Machine-learning estimates, not calculations

[estimated r2SCAN] Al2O3 (space group R-3c), migration of interstitial W, corundum, charge 0: activation energy for migration = 2.32 eV
[ML-HSE06] 4H-SiC (space group P63mc), Pt on Si's site next to interstitial F (remark: shallow levels aren't counted): 0/-1 level, VBM-referenced = 1.25 eV
[surrogate HSE06] anatase TiO2, P_Ti substitutional defect directly beside an extra Cr atom between lattice sites (remark: shallow levels aren't counted): transition level for +1/0 relative to the VBM = 3.43 eV
[estimated HSE06] monoclinic HfO2 (space group P21/c), nearest-neighbour pair of Al occupying one Hf site and an empty Hf lattice site (remark: shallow levels aren't counted): -1/-3 ionization level above the VBM = 2.05 eV
[surrogate HSE06] hafnon, HfSiO4, Si atom occupying a Hf site beside Ga in place of one Si atom: binding energy with the Fermi level at the conduction band's bottom = -0.18 eV
[surrogate r2SCAN] C (space group Fd-3m), S(i)(-2), diamond-cubic: migration barrier = 3.44 eV
[ML-HSE06] α-quartz SiO2, nearest-neighbour configuration of As occupying one O site and substitutional Be on the Si site: defect-pair binding energy for As_O(0) + Be_Si(-1) → As_O–Be_Si(-1) = 3.6 eV
[ML-predicted HSE06] Hf0.5Zr0.5O2 in hafnia's polar orthorhombic form, with Hf and Zr in alternate (001) planes, B_Zr substitution paired with La replacing a Hf atom: energy released by the reaction B_Zr(+1) + La_Hf(0) → B_Zr–La_Hf(+1) = 1.69 eV
[ML-estimated HSE06] germanium, Bi_Ge-Te_Ge pair: energy gain upon Bi_Ge(+1) + Te_Ge(+2) → Bi_Ge–Te_Ge(+3) = -0.69 eV
[surrogate HSE06] monoclinic ZrO2, Ti in place of one Zr atom beside Ba at a Zr site: binding energy (positive if they attract) (between neutral defects) = 1.01 eV
[ML-predicted HSE06] zinc-blende GaAs (space group F-43m), first-neighbour pair formed by the Sr-on-Ga substitution and a vacancy left by a missing As atom (remark: shallow levels aren't counted): 0/-2 transition level relative to the CBM (downward) = 0.25 eV
[ML-predicted HSE06] zinc-blende ZnSe, C replacing a Se atom next to Li at a Zn site (remark: shallow levels aren't counted): thermodynamic charge transition level (-2/-3) from the valence band = 1.91 eV
[estimated HSE06] wurtzite GaN, nearest-neighbour configuration of the S-on-N substitution and K on the Ga sublattice (remark: shallow levels aren't counted): 0/-1 level, VBM-referenced = 1.04 eV
[estimated HSE06] tetragonal rutile SnO2, Li on Sn's site next to P on Sn's site: binding energy with the Fermi level at the conduction band's bottom = 1.72 eV
[ML-estimated r2SCAN] Y2O3 (space group Ia-3), Au on interstitial sites carrying total charge +3, bixbyite: migration barrier = 1.6 eV
[surrogate HSE06] zircon, ZrSiO4, nearest-neighbour pair of an interstitial F atom and Hf substituting for Zr (remark: shallow levels aren't counted): +1/0 level, VBM-referenced = 0.69 eV
[surrogate HSE06] crystalline InGaZnO4, with Ga and Zn ordered in rows, Sc on Zn's site next to interstitial F: binding energy (positive if they attract) (Sc_Zn(+1) + F_i(-1) → Sc_Zn–F_i(0)) = 0.76 eV
[surrogate HSE06] monoclinic Ga2O3, one Y atom in place of a host Ga atom next to one Fe atom in place of a host Ga atom: energy lowering upon pairing, Fe_Ga(+1) + Y_Ga(0) → Fe_Ga–Y_Ga(+1) = 0.19 eV
[ML-estimated HSE06] 2H-WSe2 (space group P63/mmc), extra, interstitial Co atom beside Ti replacing a W atom (remark: shallow levels aren't counted): 0/-1 thermodynamic level (from VBM) = 0.28 eV
[surrogate HSE06] cuprite Cu2O, extra, interstitial H atom next to a K interstitial (remark: shallow levels aren't counted): location of ε(+1/0) above the valence band edge = 0.8 eV
[estimated HSE06] quartz-type GeO2, F_O-Ti_Ge pair: binding energy of the complex formed via F_O(-1) + Ti_Ge(0) → F_O–Ti_Ge(-1) = 0.33 eV
[ML-estimated HSE06] zinc-blende GaP, Ge at a site normally held by Ga directly beside the C interstitial (remark: shallow levels aren't counted): ε(0/-1) − E_V = 1.28 eV
[estimated HSE06] beta-Si3N4 (space group P63/m), extra, interstitial manganese atom beside substitutional germanium on the silicon sublattice (remark: shallow levels aren't counted): -2/-3 level below the conduction band minimum = 0.01 eV
[ML-predicted HSE06] silicon, F_i-Si_i complex (remark: shallow levels aren't counted): CBM-referenced depth of ε(+1/-1) = 0.18 eV
[surrogate r2SCAN] MgO (space group Fm-3m), interstitial Fe diffusion, rock-salt, charge +3: activation energy for migration = 0.88 eV
[ML-estimated HSE06] zincite (ZnO), complex of one Li atom in an interstitial position and substitutional Sn on the Zn site at nearest-neighbour separation (remark: shallow levels aren't counted): transition level above valence band (+3/+1) = 1.92 eV
[ML-HSE06] ZnTe, Au on interstitial sites, q = +1, zinc-blende: migration barrier = 0.38 eV
[ML-HSE06] 2H-AlN, Mn_Al-Se_N complex: complex binding energy for total charge -1 = 1.07 eV
[ML-estimated HSE06] 2H-WS2 (space group P63/mmc), nearest-neighbor pair of Zn on the W site and an As_S substitution: binding energy, neutral complex from neutral partners = 0.82 eV
[surrogate HSE06] bixbyite In2O3, nearest-neighbour configuration of a single Ca atom replacing In and one Re atom in place of a host In atom: pair binding energy (Ca_In(-1) + Re_In(+4) → Ca_In–Re_In(+3)) = 1.66 eV
[estimated HSE06] MoS2, interstitial Pt, q = +2, bulk 2H: diffusion barrier = 1.03 eV
[ML-predicted r2SCAN] rock-salt TiN, Au substituting N and migrating via a N vacancy: kinetic barrier to long-range diffusion = 3.6 eV